Estimates, from a fitted model

compound | ML-estimated highest phonon frequency [cm⁻¹]
Gd0.94Eu0.06H3O3, 3435
Cs3GdBr6, 171
ordered Cd0.2Mg0.8Te, 277
KHgC2N2, 2017
Ag2NaAlF6, 619
CrGeS4, 449
CuAg2I3, 138
SrCe2CoO5, 665